Calculated results with some random noise added

## monoclinic HfO2, complex of Al at a site normally held by Hf and the O vacancy at nearest-neighbour separation
approximate HSE06 results
energy gain upon Al_Hf(-1) + v_O(+2) → Al_Hf–v_O(+1): 1.22 eV